Surrogate-model predictions

We ran estimated HSE06 on a complex of a Ge_Si substitution and an extra, interstitial beryllium atom in alpha-quartz SiO2 (space group P3221) and found that its stabilization energy of the pair in Ge_Si(0) + Be_i(+2) → Ge_Si–Be_i(+2) is 0.1 eV.
When N atom at an interstitial site, q = 0 in GeO2 (α-quartz) is calculated with ML-predicted r2SCAN, the kinetic barrier to long-range diffusion is 1.39 eV.